Estimated by a model fitted to DFT

Pm-3m PrCd(110) on C2/m Ni3Sn4(100)
functional: estimated r²SCAN+rVV10
work of separation W_sep: 2.89 J m⁻²